Surrogate-model predictions

Q: What does ML-r2SCAN give for interstitial Pt with charge +1 in rutile SnO2?
A: The migration barrier is 0.64 eV.

Q: What does ML-estimated r2SCAN give for the Zn interstitial, q = 0 in monoclinic ZrO2?
A: The hopping barrier for long-range diffusion is 2.2 eV.

Q: What does ML-estimated HSE06 give for Sb migration by the interstitial mechanism in SiO2 in P3221 (α-quartz, charge 0)?
A: The activation energy for migration is 0.65 eV.

Task: estimate the estimated HSE06 result for the +1 state of diffusing Ru interstitials in YOF in R-3m (rhombohedral).
Answer: energy barrier for diffusion (excluding formation) 2.14 eV

Q: What does surrogate r2SCAN give for palladium migration by the interstitial mechanism in WS2 in P63/mmc (bulk 2H, charge 0)?
A: The migration energy is 0.93 eV.

Q: What does ML-predicted HSE06 give for As_i [+5] in Y3Al5O12 in Ia-3d (garnet)?
A: The migration barrier is 1.67 eV.

Task: estimate the ML-predicted HSE06 result for interstitial P diffusion in Si3N4 in P63/m (β-phase, charge 0).
Answer: kinetic barrier to long-range diffusion 0.58 eV

Q: What does estimated r2SCAN give for migration of the vanadium interstitial in GeO₂ in P3₁21, no. 152 (α-quartz, triply positive)?
A: The migration barrier is 0.94 eV.

Q: What does surrogate r2SCAN give for the Sc interstitial in the +3 charge state in HfO2 in P21/c (monoclinic)?
A: The migration energy is 2.31 eV.

Q: What does ML-estimated r2SCAN give for Ru atom at an interstitial site, q = +4 in ZnO in P63mc (wurtzite)?
A: The energy barrier for diffusion (excluding formation) is 1.49 eV.

Task: estimate the ML-predicted r2SCAN result for the +1 state of the Pt interstitial in zinc-blende ZnS.
Answer: energy barrier for diffusion (excluding formation) 0.44 eV

Q: What does estimated HSE06 give for migration of interstitial cobalt in Al2O3 in C2/m (θ-phase, charge +3)?
A: The rate-limiting migration barrier is 0.87 eV.

Q: What does ML-predicted HSE06 give for S interstitial in charge state -2 in Sc2O3 in Ia-3 (bixbyite)?
A: The migration barrier is 1.81 eV.

Task: estimate the ML-estimated r2SCAN result for migration of interstitial Na in GaP in F-43m (zinc-blende, charge +1).
Answer: long-range migration barrier 1.07 eV

Q: What does ML-predicted HSE06 give for the -1 state of the Sb interstitial in CdTe (zinc-blende)?
A: The migration enthalpy is 0.68 eV.

Task: estimate the surrogate r2SCAN result for interstitial Cu diffusion in HfZrO4 in Pc (ordered ferroelectric, charge +1).
Answer: activation energy for migration 1.27 eV

Q: What does ML-estimated r2SCAN give for vacancy-mediated bromine diffusion in TaN in P-6m2 (WC-type, on N's site, paired with a vacancy of N)?
A: The migration barrier is 4.63 eV.

Q: What does ML-r2SCAN give for the Hf_Zn–V_Zn complex in charge state -2 in ZnTe in F-43m (zinc-blende)?
A: The migration barrier is 1.56 eV.

Task: estimate the ML-predicted r2SCAN result for interstitial As atoms carrying total charge +1 in Ga2O3 (β-phase).
Answer: kinetic barrier to long-range diffusion 0.6 eV

Q: What does surrogate HSE06 give for Sn_i^+2 in LiTaO3 in R3c (rhombohedral)?
A: The migration energy is 1.82 eV.

Q: What does estimated HSE06 give for interstitial Ga atoms [0] in Si (diamond-cubic)?
A: The migration barrier is 1.41 eV.

Task: estimate the estimated r2SCAN result for interstitially diffusing Ge [0] in BeO (wurtzite).
Answer: activation energy for migration 1.04 eV

Task: estimate the estimated HSE06 result for diffusing F interstitials, q = +1 in rutile TiO2.
Answer: kinetic barrier to long-range diffusion 1.98 eV

Q: What does ML-estimated r2SCAN give for La_Zn with a neighbouring V_Zn in the -1 charge state in zinc-blende ZnSe?
A: The migration enthalpy is 1.87 eV.